Rough figures, taken from calculations and perturbed at random

Hf1 O4 Zr1 [Pc, No. 7], C_{O}–Ta_{Hf}, modeled as an ordered alloy / approximate hybrid DFT (HSE06) / (3+/1-) defect level above the top of the valence band: 3.21 eV
4H-SiC [P63mc], Ga on Si's site next to S on C's site / approximate hybrid DFT (HSE06) / complex binding energy (energy released on pairing) for Fermi energy at the conduction band edge: 0.75 eV
alpha-quartz SiO₂, Mg_{Si}–Mg_{Si} / approximate hybrid DFT (HSE06) (remark: Mg_Si–Mg_Si(-3) may not be converged; Mg_Si–Mg_Si can rearrange into a lower defect) / complex binding energy (energy released on pairing) for Mg_{Si}²⁻ + Mg_{Si}¹⁻ -> (Mg_{Si}-Mg_{Si})³⁻: -0.84 eV
α-Al2O3 [R-3c], C on Al's site next to Ca on Al's site / approximate hybrid DFT (HSE06) / complex binding energy (energy released on pairing) for neutral defects: 5.21 eV
β-Ga₂O₃ [C2/m, No. 12], In_{Ga}–V_{O} / approximate hybrid DFT (HSE06) / complex binding energy (energy released on pairing) for Fermi energy at mid-gap: 0.06 eV
ferroelectric orthorhombic HfO₂, N_{O}–Ti_{Hf} / approximate hybrid DFT (HSE06) / complex binding energy (energy released on pairing) for N_{O}¹⁺ + Ti_{Hf}⁰ -> (N_{O}-Ti_{Hf})¹⁺: 1.04 eV
c-Si, Pt_{Si}–Oᵢ / approximate hybrid DFT (HSE06) / (0/1-) defect level above the top of the valence band: 0.98 eV
C [Fd-3m], Mg on C's site next to S on C's site / approximate hybrid DFT (HSE06) / complex binding energy (energy released on pairing) for Mg_{C}⁰ + S_{C}²⁺ -> (Mg_{C}-S_{C})²⁺: 2.37 eV
h-BN, Al_{B}–Mg_{B} / approximate hybrid DFT (HSE06) (remark: Al_B–Mg_B(0) has rearranged away from the named sites; Al_B–Mg_B(-1) is lower with its parts further apart) / (0/1-) defect level above the top of the valence band: 2.17 eV
zinc-blende SiGe [F-43m], vacancy of Si next to interstitial F, an ordered alloy / approximate hybrid DFT (HSE06) (remark: v_Si–F_i(0) can rearrange into a lower defect; F_i(+1) can rearrange into a lower defect; F_i can rearrange into a lower defect) / complex binding energy (energy released on pairing) for V_{Si}¹⁻ + Fᵢ¹⁺ -> (V_{Si}-Fᵢ)⁰: 1.73 eV